# Properties predicted by machine learning for possibly hypothetical materials (not first-principles results)

Compound & Symmetry & Functional & ε_inf \\
\hline
Ra2PtH6 & No. 64 & ML-r2SCAN meta-GGA & 5.03 \\